| Crystal | Space group | Theory | Real dielectric function ε_1(633 nm) |
|---|---|---|---|
| MnFe5As | P4/mmm, No. 123 | ML-r²SCAN | -4.9 |